Predictions of a model fitted to DFT for known or invented materials (not simulated directly)

Y4In2SbTe9(001) slab [P2/m] / ML-DFT-r2SCAN / surface energy: 0.1 J/m²